Approximate values from a learned model for known or invented materials (not calculations):

## Hf6Ir3Ag (space group P21/m)
ML-r2SCAN meta-GGA results
shear modulus: 53 GPa

## Fe3AuAl2 (space group P4/mmm)
ML-r2SCAN meta-GGA results
shear modulus: 59 GPa